About these data: all values are estimated by a machine-learned model of the named method and are neither calculated nor measured. Some random noise has been added.

The segregation energy per dopant atom obtained with ML-predicted r2SCAN for substitutional Be sitting between the Re (hcp) film and the Si(110) surface (remark: an idealized interface) is -2.60 eV.
For the neutral-pair binding energy (positive when the pair is more stable than its separate neutral parts) for one W atom in an interstitial position in the first coordination shell of Fe at a site normally held by Sn in rutile SnO2, the ML-predicted HSE06 value is about 4.74 eV.
For the NiAl(110)/Ti2N(110) (anti-rutile structure) junction incorporating H at an areal density of 9.5 nm^-2 (remark: this method has passed no lab check, and failed one on pairs that react), we find the ML-predicted r2SCAN+rVV10 work of separation (relaxed, with the impurity staying on whichever surface gives the lower energy) to be 1.8 J/m2.
The short answer is that the ML-predicted HSE06 neutral-state binding energy for a pair of adjacent defects in SiO2 comprising Bi at a site normally held by Si and Te on the O sublattice is 1.1 eV.
In this work, the interfacial dopant segregation energy for the Li_i defect at the junction of YB12 and Si(110) (remark: an idealized interface) at the ML-predicted r2SCAN level is -0.63 eV.
Modelling Mn at an interstitial site immediately neighbouring interstitial Ag in Hf0.5Zr0.5O2 in hafnia's polar orthorhombic form, with Hf and Zr in alternate (001) planes with ML-predicted HSE06, one finds that the pair binding strength (energy by which the neutral pair lies below its separate neutral constituents) is 0.5 eV.
Here the dopant segregation energy (positive if the dopant prefers the semiconductor interior to every interface site) for the Be-on-Si substitution at the plane of contact between YZn (relaxed from COD 1541248) and Si(110) (remark: an idealized interface) is given by ML-predicted r2SCAN as about -2.44 eV.
Here the capture energy (drop in energy on adding one neutral interstitial to the neutral cluster) for interstitial Cu bound to a single SnV defect in Ge (Fd-3m) is given by ML-predicted HSE06 as about 2.73 eV.
Within ML-predicted r2SCAN+rVV10, the relaxed interfacial work of separation for W(110)/ZrC(110) (rock salt structure) with 8.0e14 F atoms per square centimetre between film and substrate (remark: this method has passed no lab check, and failed one on pairs that react) comes to 0.82 J/m².
The short answer is that the ML-predicted r2SCAN interfacial work of separation for the Ni(111)/zircon-type HfSiO4(100) interface with Mn at 2.6 atoms per nm² (remark: not checked against measurements) is about 0.87 J/m².
For the trap binding energy (last interstitial only, all species neutral, positive if trapped) of a vacant site bordered by one Bi in substitutional positions in Si after capturing one Zn atom in an interstitial position, ML-predicted HSE06 yields 4.4 eV.
For the Ag(001)/TaSi2(0001) (C40 structure) junction incorporating Ti at 0.75 monolayer coverage (remark: this method has passed no lab check, and failed one on pairs that react), we find the ML-predicted r2SCAN+rVV10 relaxed work of separation to be about 2.8 J/m².
The table lists the ML-predicted r2SCAN+rVV10 impurity-modified work of separation for the Nb(110)-on-rock salt-type HfN(110) interface carrying 11.6 atoms of H per square nanometre (remark: this method has passed no lab check, and failed one on pairs that react) as 2.4 J/m2.
Based on ML-predicted HSE06, the neutral-pair binding energy (positive when the pair is more stable than its separate neutral parts) for interstitial Zn and the B interstitial in adjacent positions in the SiGe, ordered as zinc blende (the real alloy is random) lattice is estimated at 1.7 eV.
